KGdBaO3 [Cmcm] by ML-r2SCAN+U shifted to the HSE06 gap → refractive index at 589 nm 1.88
PbLaFeTiO6 [Imm2] by ML-r2SCAN+U shifted to the HSE06 gap → refractive index at 589 nm 2.45
AgGaGeS4 [P1] by ML-r2SCAN shifted to the HSE06 gap → refractive index at 589 nm 2.50
La3Zn3SbPb2O14 [P321] by ML-r2SCAN shifted to the HSE06 gap → refractive index at 589 nm 2.08
CaMg3F8 [Cm] by ML-r2SCAN shifted to the HSE06 gap → refractive index at 589 nm 1.38
Nd3Mo4O16F [P-1] by ML-r2SCAN shifted to the HSE06 gap → refractive index at 589 nm 2.03
SbRuO4 [Cmc2_1] by ML-r2SCAN shifted to the HSE06 gap → refractive index at 589 nm 2.97
SnF4 [Cmce] by ML-r2SCAN+U+rVV10 shifted to the HSE06 gap → refractive index at 589 nm 1.55
BiScGa2S6 [P2_1/m] by ML-r2SCAN+rVV10 shifted to the HSE06 gap → refractive index at 589 nm 2.77
Pd3C2S8 [P-3m1] by ML-r2SCAN+rVV10 shifted to the HSE06 gap → refractive index at 589 nm 2.92
Li3CaTaFeO6 [C2] by ML-r2SCAN+U shifted to the HSE06 gap → refractive index at 589 nm 2.02
Ba6Co2CuRu3O18 [P-3m1] by ML-r2SCAN+U shifted to the HSE06 gap → refractive index at 589 nm 2.96
ordered Rb0.5K0.5NaSe [P4mm] by ML-r2SCAN+rVV10 shifted to the HSE06 gap → refractive index at 589 nm 2.02
CsAg2Cl3 [Immm] by ML-r2SCAN+rVV10 shifted to the HSE06 gap → refractive index at 589 nm 1.90
TlPbInCl6 [P312] by ML-r2SCAN+rVV10 shifted to the HSE06 gap → refractive index at 589 nm 1.94
C8H6SrO5 [P21/c] by ML-r2SCAN+rVV10 shifted to the HSE06 gap → refractive index at 589 nm 1.75